Surrogate-model predictions

crystal, method, remark, ideal work of separation (W_sep) [J m⁻²]
IrGe(011) on a Mo5Si3(101) substrate, ML-predicted r2SCAN+rVV10, -, 3.43
TiC(100) on an OsSi(100) substrate, ML-predicted r2SCAN+rVV10, this method failed a lab check: work of separation, 3.23
Pt2Si(100) on a hexagonal NbN(10-11) substrate, ML-predicted r2SCAN+rVV10, -, 3.52
FeAl6(100) on a NaAlF4(010) substrate, ML-predicted r2SCAN+rVV10, this method failed a lab check: work of separation, 0.39
ZrTe5(010) on a Co2FeSi(111) substrate, ML-predicted r2SCAN+rVV10, -, 1.82
P63/mmc Mo2GaC(10-10) on I41md NbP(101), ML-predicted r2SCAN+rVV10, -, 2.43
Re(0001) on a Lu2Ti2O7(100) substrate, ML-predicted r2SCAN+rVV10, this method failed a lab check: work of separation, 1.27
CuAu3(100) on a MgAu(100) substrate, ML-predicted r2SCAN+rVV10, -, 2.72
Fd-3m TiW(100) [bcc (100)] on I4/m Nb4N5(100), ML-predicted r2SCAN+rVV10, -, 4.03
Ba3Nb2O8(01-12) on a Sr2Nb2O7(010) substrate, ML-predicted r2SCAN+rVV10, -, 1.08
YZn(100) on a K2S(110) substrate, ML-predicted r2SCAN+rVV10, this method failed a lab check: work of separation, 0.86
P21/c MoO2(010) on R-3m B13C2(0001), ML-predicted r2SCAN+rVV10, -, 4.09